Learned estimates of DFT results for possibly hypothetical materials (not calculations)

Within ML-r2SCAN, the Cu(Ca) alloy at 500 K is found to have a grain-boundary segregation free energy ΔG_seg of -1.4 eV.